In place of calculations or measurements, all entries below give a machine-learned model's estimate of what the named method would yield. Some random noise has been added.

The predicted defect binding energy (pair and separate parts all uncharged, positive means bound) for an extra vanadium atom between lattice sites next to a single Nb atom replacing Al in wurtzite AlN, using estimated HSE06, is about 1.4 eV.
Estimated HSE06 binding energy (neutral pair relative to its separate neutral parts, positive if bound) for interstitial S as a nearest neighbour of As occupying one Sn site in SnO2: 2.2 eV.
For reference, the estimated HSE06 binding energy (energy released when two neutral defects form a neutral pair) for the nearest-neighbour pair of the Bi_Ga substitutional defect and Co occupying one Ga site in GaN (P63mc) is 1.42 eV.
Checked the estimated HSE06 defect binding energy (pair and separate parts all uncharged, positive means bound) for a defect pair in CaF2 (Fm-3m) with interstitial Zr next to H substituting for F and got about 2.96 eV.
Question: For a complex of one Ti atom in an interstitial position and an extra Cu atom between lattice sites at nearest-neighbour separation in bulk 2H-WS2, what is the pair binding energy (neutral charge states, negative if unbound) in estimated HSE06? Answer: 0.78 eV.
Estimated HSE06 puts the neutral-pair binding energy (positive when the pair is more stable than its separate neutral parts) for the centre in quartz-type GeO2 resulting from the capture of the Ag interstitial by the V_Ge defect at about 6.5 eV.
Modelling a single Li interstitial with one S atom in place of a host N atom as its nearest neighbour in wurtzite AlN with estimated HSE06, one finds that the pair binding energy (energy of the isolated neutral defects minus that of the neutral pair) is about 0.6 eV.
The predicted pair binding energy (energy of the isolated neutral defects minus that of the neutral pair) for B at an interstitial site and Bi substituting for Y on neighbouring sites in bixbyite Y2O3, using estimated HSE06, is 1.7 eV.
This section concerns a defect pair in Al2O3 (R-3c) with a single Fe interstitial next to the Re_Al substitutional defect, whose pairing energy (isolated neutral defects minus neutral pair, positive if bound) in estimated HSE06 is 1.21 eV.
According to estimated HSE06, the binding energy (separated minus paired, all defects neutral) for the nearest-neighbour pair of O at an interstitial site and Se occupying one O site in Al2O3 (R-3c) equals about -0.2 eV.
System: O on the S sublattice and Ca occupying one Mo site on neighbouring sites in MoS2 (P63/mmc); functional: estimated HSE06; neutral-state binding energy: 0.4 eV.
Turning to interstitial Ag directly beside Ga on the Al sublattice in θ-Al2O3, the estimated HSE06 neutral-pair binding energy (positive when the pair is more stable than its separate neutral parts) amounts to 1.0 eV.
Turning to the 1NN complex of W on the Ga sublattice with Se substituting for Sb in zinc-blende GaSb, the estimated HSE06 pair binding energy (neutral charge states, negative if unbound) amounts to 0.71 eV.
For Sr substituting for Ce with a vacancy left by a missing Ce atom as its nearest neighbour in CeO2 (Fm-3m), the estimated HSE06 neutral-pair binding energy is -0.8 eV.
Based on estimated HSE06, the neutral-pair binding energy (positive when the pair is more stable than its separate neutral parts) for a pair of adjacent defects in In2O3 (Ia-3) comprising Br substituting for O and a single Al interstitial is estimated at about -1.7 eV.
According to estimated HSE06, the pair binding energy (neutral charge states, negative if unbound) for Te on the O sublattice and one Te atom in place of a host O atom in adjacent positions in the La2O3 (P-3m1) lattice equals -1.03 eV.
